Surrogate-model predictions

Compound	Symmetry	Case	Method	Remark	Result
crystalline InGaZnO4, with Ga and Zn ordered in rows	-	F_O-Sb_Zn pair	ML-predicted HSE06	-	energy gain upon F_O(+1) + Sb_Zn(+1) → F_O–Sb_Zn(+2) -0.32 eV
ZnO	P63mc	migration of interstitial Au, wurtzite, charge +3	ML-r2SCAN	-	diffusion barrier 1.26 eV
cassiterite (SnO2)	-	1NN complex of B substituting for Sn with the O vacancy	estimated HSE06	-	binding energy of the complex formed via B_Sn(0) + v_O(+2) → B_Sn–v_O(+2) 1.6 eV
wurtzite GaN	-	substitutional manganese impurity at the gallium site neighboring interstitial vanadium	surrogate HSE06	-	binding energy of the complex for neutral defects (positive means attraction) 2.72 eV
β-Ga2O3	-	nearest-neighbour pair of the Ca_Ga substitutional defect and Cd substituting for Ga	ML-predicted HSE06	-	binding energy (positive if they attract) (Ca_Ga(-1) + Cd_Ga(0) → Ca_Ga–Cd_Ga(-1)) 0.16 eV
BeO	P63mc	Be-site Zr with an adjacent Be vacancy, q = -2, wurtzite	ML-predicted r2SCAN	-	migration barrier 2.39 eV
zinc-blende InP	-	F_i defect and substitutional Be on the In site side by side	estimated HSE06	-	neutral-state association energy 1.31 eV
zinc-blende GaAs	F-43m	Cl substituting for As as a nearest neighbour of an interstitial Ga atom	surrogate HSE06	-	pair binding energy (Cl_As(0) + Ga_i(+1) + e⁻ → Cl_As–Ga_i(0)) 1.1 eV
α-Al2O3	-	Li on Al's site next to Re on Al's site	surrogate HSE06	-	charge-neutral pair binding energy 7.06 eV
α-quartz SiO2	-	P on Si's site next to Re on Si's site	ML-predicted HSE06	shallow levels aren't counted	+1/0 charge-state transition energy above the VBM 4.9 eV
BN	F-43m	F interstitial paired with interstitial Li	ML-predicted HSE06	shallow levels aren't counted	(+2/+1) level measured from the valence band maximum 0.27 eV
wurtzite AlN	-	As on Al's site next to C on N's site	surrogate HSE06	-	binding energy of the complex formed via As_Al(+1) + C_N(-1) → As_Al–C_N(0) 1.79 eV
4H-SiC	-	complex of P in place of one Si atom and a Sb_C substitution	surrogate HSE06	-	complex binding energy for total charge 0 0.73 eV
monoclinic ZrO2	-	molybdenum atom occupying a zirconium site next to silicon at an oxygen site	estimated HSE06	-	binding energy of the -3 complex 0.49 eV
Si-I	-	interstitial chromium beside substitutional nitrogen on the silicon sublattice	ML-HSE06	shallow levels aren't counted	thermodynamic charge transition level (+1/0) from the valence band 0.23 eV
tetragonal SrTiO3	-	first-neighbour pair formed by a single Zn atom replacing Sr and a single Hf atom replacing Sr	estimated HSE06	-	binding energy of the complex formed via Hf_Sr(+2) + Zn_Sr(0) → Hf_Sr–Zn_Sr(+2) 0.2 eV
sinoite (Si2N2O)	-	complex of magnesium replacing a silicon atom and substitutional magnesium on the silicon sublattice	estimated HSE06	-	stabilization energy of the pair in Mg_Si(-1) + Mg_Si(-1) → Mg_Si–Mg_Si(-2) 0.31 eV
monoclinic HfO2	-	C on Hf's site next to Ta on Hf's site	ML-HSE06	-	binding energy (positive if they attract) (between neutral defects) 0.96 eV
In2O3	Ia-3	interstitial Ge diffusion, bixbyite, charge +2	ML-estimated r2SCAN	-	migration barrier 1.29 eV
cubic Y2O3	Ia-3	nearest-neighbor pair of Sn substituting for Y and a Ge_Y substitution	estimated HSE06	-	binding energy (positive if they attract) (Ge_Y(-3) + Sn_Y(-1) → Ge_Y–Sn_Y(-4)) -0.12 eV
diamond	-	complex of substitutional nitrogen on the carbon sublattice and an extra, interstitial iron atom	estimated HSE06	shallow levels aren't counted	+1/0 level relative to the VBM 3.21 eV
CuAu-I ordered InGaAs2	P-4m2	complex of silicon substituting for arsenic and a zinc atom occupying a gallium site, an ordered alloy	surrogate HSE06	-	binding energy for Si_As(-1) + Zn_Ga(-1) + 2 h⁺ → Si_As–Zn_Ga(0) 0.03 eV
2H-WSe2	-	Re_W-Ti_W pair	estimated HSE06	-	binding energy with the Fermi level at mid-gap 0.81 eV
A-La2O3	-	C on La's site next to interstitial K	surrogate HSE06	-	pair binding energy (C_La(-4) + K_i(+1) → C_La–K_i(-3)) 1.57 eV